Machine-learning estimates, not calculations

| crystal | theory | remark | ideal work of separation [J/m^2] |
|---|---|---|---|
| P6222 TaGe2(10-11) on R-3m RbHoSe2(0001) | estimated r2SCAN+rVV10 | this method failed a lab check: work of separation | 0.36 |